Learned estimates of DFT results for real and hypothetical materials.

RhSn2 on diamond(110) by ML-r2SCAN with HSE06 band edges (remark: this method failed a lab check) → electron barrier 4.16 eV
ScNiGa2 on N-terminated diamond(110) by ML-r2SCAN with HSE06 band edges (remark: this method failed a lab check) → electron barrier 2.54 eV
NbB/Cd2SeTe(001) by ML-r2SCAN with HSE06 band edges (remark: this method failed a lab check) → electron barrier 0.09 eV
V3Ge/GaSb(100) by ML-r2SCAN with HSE06 band edges (remark: this method failed a lab check) → electron barrier 0.50 eV
ZrPt3 on CdZnTe2(001) by ML-r2SCAN with HSE06 band edges (remark: this method failed a lab check) → electron barrier 0.80 eV
Lu5Si3/Si(100), with segregated C by ML-r2SCAN with HSE06 band edges (remark: this method failed a lab check) → electron barrier 0.18 eV
TiNi3/Ge(110) by ML-r2SCAN with HSE06 band edges (remark: this method failed a lab check) → electron barrier 0.48 eV
Pt7Cu on GaN(000-1) by ML-r2SCAN with HSE06 band edges (remark: this method failed a lab check) → electron barrier 1.20 eV
OsB2/6H-SiC(0001) by ML-r2SCAN with HSE06 band edges (remark: this method failed a lab check) → electron barrier 1.38 eV
LaSi2/ZnO(000-1) by ML-r2SCAN with HSE06 band edges (remark: this method failed a lab check) → electron barrier -0.05 eV
Er2Pt/CdZnTe2(001) by ML-r2SCAN with HSE06 band edges (remark: this method failed a lab check; 4f levels left out) → electron barrier 0.28 eV
LaRu2/GaN(10-10) by ML-r2SCAN with HSE06 band edges (remark: this method failed a lab check) → electron barrier 1.23 eV
VNi2/AlN(10-10) by ML-r2SCAN with HSE06 band edges (remark: this method failed a lab check) → electron barrier 2.75 eV
ScGa/Ge(110) by ML-r2SCAN with HSE06 band edges (remark: this method failed a lab check) → electron barrier 0.45 eV
GdSi/β-Ga2O3(010) by ML-r2SCAN with HSE06 band edges (remark: this method failed a lab check; 4f levels left out) → electron barrier 0.09 eV
HfGe2/6H-SiC(000-1) by ML-r2SCAN with HSE06 band edges (remark: this method failed a lab check) → electron barrier 1.31 eV
HfSn on diamond(110) by ML-r2SCAN with HSE06 band edges (remark: this method failed a lab check) → electron barrier 4.29 eV
Nb3Te/diamond(100) by ML-r2SCAN with HSE06 band edges (remark: this method failed a lab check) → electron barrier 3.87 eV
Nb5Si3 on ZnSe(001) by ML-r2SCAN with HSE06 band edges (remark: this method failed a lab check) → electron barrier 1.11 eV
NbPt2 on GaSb(110) by ML-r2SCAN with HSE06 band edges (remark: this method failed a lab check) → electron barrier 0.36 eV
Ca5Sb3/SiGe(110) by ML-r2SCAN with HSE06 band edges (remark: this method failed a lab check) → electron barrier 0.67 eV
Sc5Si3 on ZnO(10-10) by ML-r2SCAN with HSE06 band edges (remark: this method failed a lab check) → electron barrier -0.25 eV
TiZn3/c-BN(001) by ML-r2SCAN with HSE06 band edges (remark: this method failed a lab check) → electron barrier 3.13 eV
EuSi2/β-Ga2O3(001) by ML-r2SCAN with HSE06 band edges (remark: this method failed a lab check) → electron barrier -0.06 eV
Hf2Ga/InGaP2(001) by ML-r2SCAN with HSE06 band edges (remark: this method failed a lab check) → electron barrier 0.74 eV
VCoSi/c-BN(110) by ML-r2SCAN with HSE06 band edges (remark: this method failed a lab check) → electron barrier 3.02 eV
Mg2Y on Si(110) by ML-r2SCAN with HSE06 band edges (remark: this method failed a lab check) → electron barrier 0.35 eV
TaRh3/InAs(110) by ML-r2SCAN with HSE06 band edges (remark: this method failed a lab check) → electron barrier -0.37 eV
MgLa/GaAs(100) by ML-r2SCAN with HSE06 band edges (remark: this method failed a lab check) → electron barrier 0.26 eV
PdSb/c-BN(110) by ML-r2SCAN with HSE06 band edges (remark: this method failed a lab check) → electron barrier 2.62 eV
Lu/O-terminated diamond(100) by ML-r2SCAN with HSE06 band edges (remark: this method failed a lab check) → electron barrier 3.71 eV
YIr2/AlN(000-1) by ML-r2SCAN with HSE06 band edges (remark: this method failed a lab check) → electron barrier 1.67 eV